crystal; theory; remark; Young's modulus [GPa]
a-Si0.69N0.31 (mass density 2.391 g cm⁻³); ML-r²SCAN+rVV10; a learned potential made the glass; 142
amorphous Co57B29P10Sc4 alloy; ML-r2SCAN; "a learned potential made the glass; the modulus is about 15% above a fully relaxed glass's"; 199
amorphous Al2O3-doped TiO2 (16.3 mol% Al2O3); ML-r²SCAN+rVV10; a learned potential made the glass; 135
amorphous Na2O-doped HfO2 (10.5 mol% Na2O); ML-r²SCAN+rVV10; a learned potential made the glass; 127
amorphous As21Si24S30Te25; ML-r²SCAN+rVV10; a learned potential made the glass; 16.1
a-In2O3-ZnO-Al2O3 (35.9 mol% In2O3 and 20.3 mol% Al2O3, balance ZnO); ML-r²SCAN+rVV10; a learned potential made the glass; 109
a-Ta2O5-CaO (27.6 mol% CaO, balance Ta2O5); ML-r²SCAN+rVV10; a learned potential made the glass; 87
a-H0.5Si0.2C0.15N0.15 (mass density 2.461 g cm⁻³); ML-r²SCAN+rVV10; a learned potential made the glass; 169
a-Se48Te42Ge10; ML-r²SCAN+rVV10; a learned potential made the glass; 16.4
a-Se73S27; ML-r²SCAN+rVV10; a learned potential made the glass; 10.7
amorphous Cu0.75P0.25 alloy; ML-r2SCAN; "a learned potential made the glass; the modulus is about 15% above a fully relaxed glass's"; 84
amorphous Co72Y10Fe18; ML-r2SCAN; "a learned potential made the glass; the modulus is about 15% above a fully relaxed glass's"; 125
a-B73Ti27; ML-r2SCAN; "a learned potential made the glass; the modulus is about 15% above a fully relaxed glass's"; 273
amorphous SiO2/Nb2O5-doped HfO2 (13 mol% SiO2 and 8.1 mol% Nb2O5); ML-r²SCAN+rVV10; a learned potential made the glass; 126
a-C57H16O14Si13 (mass density 2.348 g cm⁻³); ML-r²SCAN+rVV10; a learned potential made the glass; 167
a-Ge57Te43; ML-r²SCAN+rVV10; a learned potential made the glass; 35.5
a-Hf0.81Ba0.14Al0.05OxNy (N/(N+O) = 0.32); ML-r²SCAN+rVV10; a learned potential made the glass; 126
amorphous Ge31Sb16Se29In24; ML-r²SCAN+rVV10; a learned potential made the glass; 41.0
a-ZrO2-SnO2-Nb2O5 (23.6 mol% SnO2 and 2.6 mol% Nb2O5, balance ZrO2); ML-r²SCAN+rVV10; a learned potential made the glass; 133
a-Ta2O5-WO3-CaO (20.5 mol% WO3 and 8.5 mol% CaO, balance Ta2O5); ML-r²SCAN+rVV10; a learned potential made the glass; 79
a-Si58B20In12Y10; ML-r2SCAN; "a learned potential made the glass; the modulus is about 15% above a fully relaxed glass's"; 88
amorphous W81B9Nb8Hf2 alloy; ML-r2SCAN; "a learned potential made the glass; the modulus is about 15% above a fully relaxed glass's"; 223
a-B77C18N5 (mass density 2.372 g cm⁻³); ML-r²SCAN+rVV10; a learned potential made the glass; 333
amorphous Zn52Ag48 oxide; ML-r²SCAN+rVV10; a learned potential made the glass; 69
amorphous Al85Co9Ta6 oxide; ML-r²SCAN+rVV10; a learned potential made the glass; 157
a-ZnO-SiO2-WO3 (36 mol% SiO2 and 10 mol% WO3, balance ZnO); ML-r²SCAN+rVV10; a learned potential made the glass; 70
amorphous Ni61Mg39 alloy; ML-r2SCAN; "a learned potential made the glass; the modulus is about 15% above a fully relaxed glass's"; 85
amorphous Ag15S85; ML-r²SCAN+rVV10; a learned potential made the glass; 19.0
amorphous La79B21 alloy; ML-r2SCAN; "a learned potential made the glass; the modulus is about 15% above a fully relaxed glass's"; 29.9
a-MgO-TiO2 (49 mol% TiO2, balance MgO); ML-r²SCAN+rVV10; a learned potential made the glass; 124
a-ZnO-GeO2-Al2O3-WO3 (21.3 mol% GeO2, 9.6 mol% WO3 and 6.4 mol% Al2O3, balance ZnO); ML-r²SCAN+rVV10; a learned potential made the glass; 84
amorphous In70As16Si14 alloy; ML-r²SCAN+rVV10; a learned potential made the glass; 45.4